Cu₉Al₃Ge (P6₃/m, no. 176)
functional: ML-r2SCAN
L* value: 82.9

MgRhNi₆ (P4/mmm, no. 123)
functional: ML-r2SCAN
remark: probably metallic, and in good metals electrons carry most of the heat
κ_ph,min: 1.34 W m⁻¹ K⁻¹

La₂Mg₄CuAl₃ (P4̄m2, no. 115)
functional: ML-r2SCAN
B/G: 1.93

InAs/InGaAs (In fraction 0.1875) interface, (001) orientation, at the in-plane lattice constant of Al₀.₂₅Ga₀.₇₅P
functional: ML-HSE06 + SOC
predicted bandgap of the first layer: 0.302 eV

Mn₃Ge(112) (I4/mmm, no. 139)
functional: ML-r2SCAN
mean of the two principal surface stresses (tension positive): 0.74 N/m

InGaAs (In fraction 0.875)/In₀.₆₂₅Ga₀.₃₇₅As₀.₈₁₂₅Sb₀.₁₈₇₅ interface, (110) orientation, at the in-plane lattice constant of InAs
functional: ML-HSE06 + SOC
predicted bandgap of the first layer: 0.258 eV

La₃₅ZrAu₁₅ (P1̄, no. 2)
functional: ML-r2SCAN
Fermi velocity v_F (rms): 1.75 ×10⁵ m/s

Ca₆Sc₃Co₂Ni₁₈Pt₉ (P6̄m2, no. 187)
functional: ML-r2SCAN
L* value: 80.8

LaYPd2 (P4/mmm)
functional: ML-r2SCAN
imaginary permittivity ε″ at 633 nm: 15.3

melilite-type Ca₂ZnSi₂O₇
functional: ML-r2SCAN
maximum shear piezoelectric response d_shear: 5.0 pC/N

Cs₂TcO₃F₃ (Cmc2₁, no. 36)
functional: ML-r²SCAN+rVV10 shifted to the HSE06 gap
direct optical absorption onset E_onset at 1 μm⁻¹: 4.50 eV

Sr₃CdMnO₆ (R3̄c, no. 167)
functional: ML-r²SCAN+U
vibrational free energy at 100 K: 52.0 meV atom⁻¹